Output of a DFT surrogate for known or invented materials

Calculations on Cu2BeSiSe4 [I-4] with ML-r²SCAN+rVV10 yield a r2SCAN-BTE orientationally averaged lattice thermal conductivity at 300 K in the isotopically pure limit of 7.3 W/m-K.

Calculations on SrMg2(PO4)2 [P-3] with ML-DFT-r2SCAN yield a r2SCAN-BTE orientationally averaged lattice thermal conductivity at 300 K in the isotopically pure limit of 1.92 W/m-K.

With ML-DFT-r2SCAN, we obtain for K9Te2RuO13 [P-3m1] (at 300 K) a lattice thermal conductivity κl in the absence of isotopic disorder of 1.56 W/m-K.

Calculations on Sc6MoO12 [R-3] (temperature: 300) with ML-DFT-r2SCAN yield a r2SCAN-BTE orientationally averaged lattice thermal conductivity at 300 K in the isotopically pure limit of 4.4 W/m-K.

With ML-DFT-r2SCAN, we obtain for CaLaCrTiO6 [Cm] (at 300 K) a lattice thermal conductivity κl in the absence of isotopic disorder of 4.6 W/m-K.

With ML-DFT-r2SCAN, we obtain for Sr2ZnSeO6 [I4/m] (at 300 K) a lattice thermal conductivity κl in the absence of isotopic disorder of 2.60 W/m-K.

With ML-r²SCAN+rVV10, we obtain for CsRbCuAs [P2_1/m] (at 300 K) a lattice thermal conductivity κl in the absence of isotopic disorder of 0.68 W/m-K.

With ML-DFT-r2SCAN, we obtain for NaCl·H2O [Pmma] (at 300 K) a lattice thermal conductivity κl in the absence of isotopic disorder of 2.05 W/m-K.